Surrogate-model predictions

* hexagonal Tm(10$\bar{1}$0)/orthorhombic Ba$_{2}$ZnBi$_{2}$(010): ML-estimated r2SCAN+rVV10 (remark: this method failed a lab check: work of separation) work of separation 1.19 J/m²
* B2 PrHg(111)/cubic Si(100): ML-estimated r2SCAN+rVV10 (remark: this method failed a lab check: work of separation) work of separation 2.6 J/m²
* cubic ZrRh$_{3}$(111)/face-centered cubic Al(110): ML-estimated r2SCAN+rVV10 work of separation 3.89 J/m²
* fcc Cu(110)/tetragonal AgInSe$_{2}$(110): ML-estimated r2SCAN+rVV10 (remark: this method failed a lab check: work of separation) work of separation 1.62 J/m²
* cubic MgAl$_{2}$O$_{4}$(100)/rhombohedral NaYS$_{2}$(10$\bar{1}$4): ML-estimated r2SCAN+rVV10 work of separation 1.44 J/m²
* P4/mmm NbIr(100) on P63/mmc MoS2(0001): ML-estimated r2SCAN+rVV10 (remark: this method failed a lab check: work of separation) work of separation 1.89 J/m²
* Fm-3m Ag(100) on R3m NiS(10-11): ML-estimated r2SCAN+rVV10 work of separation 1.49 J/m²
* Ni$_{2}$Si(210) (Co2Si type)/Pb(001) interface: ML-estimated r2SCAN+rVV10 (remark: this method has passed no lab check, and failed one on pairs that react) work of separation 1.68 J/m²
* tetragonal Co$_{2}$B(110)/body-centered cubic Na(110): ML-estimated r2SCAN+rVV10 work of separation 1.8 J/m²
* orthorhombic ScAlN$_{2}$(010) [wurtzite (10-10)]/monoclinic TiS$_{3}$(001): ML-estimated r2SCAN+rVV10 work of separation 0.87 J/m²
* cubic VH$_{2}$(111)/K2NiF4-type Ba$_{2}$ZrS$_{4}$(001): ML-estimated r2SCAN+rVV10 (remark: this method failed a lab check: work of separation) work of separation 0.65 J/m²
* Pm-3m ScRh3(100) on R-3m CaGa2As2(10-14): ML-estimated r2SCAN+rVV10 (remark: this method failed a lab check: work of separation) work of separation 3.13 J/m²
* tetragonal ZnGa$_{2}$Te$_{4}$(100)/cubic SrS(100): ML-estimated r2SCAN+rVV10 work of separation 0.32 J/m²
* ferroelectric orthorhombic HfO$_{2}$(100)/trigonal Er$_{2}$O$_{2}$Se(0001): ML-estimated r2SCAN+rVV10 work of separation 1.4 J/m²
* hexagonal ZrNi$_{3}$(10$\bar{1}$1)/orthorhombic TiGe$_{2}$(111): ML-estimated r2SCAN+rVV10 work of separation 3.73 J/m²
* CaF2-type NiSi$_{2}$(111)/orthorhombic Nb$_{3}$B$_{4}$(001): ML-estimated r2SCAN+rVV10 work of separation 3.97 J/m²
* cubic Laves phase PrMg$_{2}$(111)/trigonal ZrTe$_{2}$(0001): ML-estimated r2SCAN+rVV10 work of separation 1.48 J/m²
* I4/mmm TiAl3(101) on Fm-3m CsF(110): ML-estimated r2SCAN+rVV10 (remark: this method failed a lab check: work of separation) work of separation 1.03 J/m²
* tetragonal WSi$_{2}$(101)/tetragonal NaMgAs(101): ML-estimated r2SCAN+rVV10 (remark: this method failed a lab check: work of separation) work of separation 1.18 J/m²
* TiSi$_{2}$(001) (Fddd)/tetragonal BaS$_{3}$(100): ML-estimated r2SCAN+rVV10 (remark: this method failed a lab check: work of separation) work of separation 1.77 J/m²
* rhombohedral Sb(01$\bar{1}$5)/cubic BaF$_{2}$(111): ML-estimated r2SCAN+rVV10 (remark: this method failed a lab check: work of separation) work of separation 0.21 J/m²
* Ni(111) on Mo-ended Mo3Si(001) (A15 structure): ML-estimated r2SCAN+rVV10 (remark: this method has passed no lab check, and failed one on pairs that react) work of separation 3.89 J/m²
* TiB(210) (FeB type)/Sb(0001) interface: ML-estimated r2SCAN+rVV10 (remark: this method has passed no lab check, and failed one on pairs that react) work of separation 1.89 J/m²
* orthorhombic IrSi(101)/cubic Cs$_{2}$GeF$_{6}$(111): ML-estimated r2SCAN+rVV10 (remark: this method failed a lab check: work of separation) work of separation 0.29 J/m²